# ML estimates for known or invented materials

| Compound | Symmetry | Method | Reflectance (dip in reflectance) [%] |
|---|---|---|---|
| Ti5Ru4Zn | P4/mmm, no. 123 | ML-DFT-r2SCAN | 54 |
| CuAg2O6F3 | R-3m | ML-r2SCAN+rVV10 | 20 |
| YAg | Cmcm, no. 63 | ML-DFT-r2SCAN | 37 |
| Ba3V2N6 | I4/mmm | ML-DFT-r2SCAN | 28 |
| La2MnPt3Sn4 | P-4m2, no. 115 | ML-DFT-r2SCAN | 42 |
| Sr4AlRu5O14 | Pc, no. 7 | ML-DFT-r2SCAN | 17 |
| TiNb6In2 | C2/m, no. 12 | ML-DFT-r2SCAN | 52 |
| La2Pd4Si3In | P-4m2, no. 115 | ML-DFT-r2SCAN | 37 |
| ZrAg3 | P63/mmc | ML-DFT-r2SCAN | 41 |
| FrMn5Se8 | I4cm, no. 108 | ML-DFT-r2SCAN | 20 |
| Zr3Ti2Si3 | P6_3/mcm, no. 193 | ML-DFT-r2SCAN | 46 |
| ZrZn2In2 | P4/nmm, no. 129 | ML-DFT-r2SCAN | 53 |
| Y8HfTe4S3 | Cm, no. 8 | ML-r2SCAN+rVV10 | 28 |
| TaPt2Cu | I4/mmm, no. 139 | ML-DFT-r2SCAN | 48 |
| Fe7Ni8Si8 | F-43m, no. 216 | ML-DFT-r2SCAN | 45 |
| Sr2HfSn3 | Fmmm, no. 69 | ML-DFT-r2SCAN | 42 |